Estimated by a model fitted to DFT

Crystal & Method & Work of separation [J/m2] \\
\hline
YSi2(11-20) [P6/mmm]/TaSe3(10-1) [P2_1/m] junction & ML-r2SCAN+rVV10 & 0.52 \\